ML estimates:

## KNbO3/CaZrO3 heterojunction, coherently strained to (001)-oriented NdScO3
an ML model of a dielectric-dependent hybrid+SOC results
remark: this method failed a lab check
valence band discontinuity ΔE_v (positive if higher in KNbO3): 0.6 eV

## Si2TeF6 in C2/m
ML-HSE06 results
optical permittivity ε_opt: 2.3

## InxAl1−xSb (x = 0.25)/MgSe1−xTex (x = 0.75) heterojunction, coherently strained to (001)-oriented GaSb
ML-HSE06+SOC results
remark: this method failed a lab check
conduction band discontinuity ΔE_c (positive if higher in MgSe0.25Te0.75): 0.1 eV

## CdMoN2 in P63mc
ML-LDA results
rigidity modulus: 91 GPa

## CrRh7 in P-6m2
ML-r²SCAN results
rigidity modulus: 126 GPa

## KV3FeAg2O9 in P-1
ML-r²SCAN+U and HSE06 results
static dielectric constant ε_0: 10

## SrGeO3/CaxPb1−xZrO3 (x = 0.5) heterojunction, coherently strained to (001)-oriented Sr0.5Pb0.5SnO3
an ML model of a dielectric-dependent hybrid+SOC results
remark: this method failed a lab check
valence band discontinuity ΔE_v (positive if higher in SrGeO3): -0.8 eV

## FePt(101)/BaS(100) interface
ML-r²SCAN+rVV10 with HSE06 band edges results
remark: this method failed a lab check
n-type SBH: 0.6 eV